Output of a DFT surrogate for possibly hypothetical materials.

With ML-DFT-r2SCAN, we obtain for the (11-1) facet of monoclinic HfO₆Ti₂ (C2/c) (from the bulk band edges) an ionization potential (IP) of 7.75 eV.

Calculations on the (10-1) facet of monoclinic AlP₂Rb₃ (P2₁/c) (from the bulk band edges) with ML-r²SCAN+rVV10 yield an ionization potential (IP) of 2.08 eV.

With ML-r²SCAN+rVV10, we obtain for the (100) facet of monoclinic GeKSe₄Sm (P2₁) (from the bulk band edges) (remark: 4f levels left out) an ionization potential (IP) of 4.83 eV.

Calculations on the (001) facet of orthorhombic BCaN₂Na (Pnma) (from the bulk band edges) with ML-DFT-HSE06 yield an ionization potential (IP) of 3.88 eV.

Calculations on the (010) facet of monoclinic K₄O₄Th (C2/m) (from the bulk band edges) with ML-DFT-HSE06 yield an ionization potential (IP) of 2.95 eV.

Calculations on the (103) facet of tetragonal AcIK₂O₆ (I-42m) (from the bulk band edges) with ML-DFT-HSE06 yield an ionization potential (IP) of 6.18 eV.

Calculations on the (01-11) facet of trigonal BiCsNa₂O₈P₂ (P-3m1) (from the bulk band edges) with ML-DFT-r2SCAN yield an ionization potential (IP) of 5.57 eV.

Calculations on the (110) facet of tetragonal AgCuF₆In (P4₂nm) (from the bulk band edges) with ML-DFT-HSE06 yield an ionization potential (IP) of 7.88 eV.

Calculations on the (001) facet of monoclinic O₄VZr (P2/c) (from the bulk band edges) with ML-DFT-HSE06 yield an ionization potential (IP) of 7.42 eV.

With ML-DFT-HSE06, we obtain for the (001) facet of monoclinic C₁₂H₁₃NO₃ (P2₁) (from the bulk band edges) an ionization potential (IP) of 6.03 eV.

With ML-DFT-r2SCAN, we obtain for the (100) facet of tetragonal AgCdCuSiTe₄ (I-4) (from the bulk band edges) an ionization potential (IP) of 4.92 eV.

With ML-r²SCAN+rVV10, we obtain for the (310) facet of monoclinic BaS₃SrTeU (C2/c) (from the bulk band edges) an ionization potential (IP) of 4.27 eV.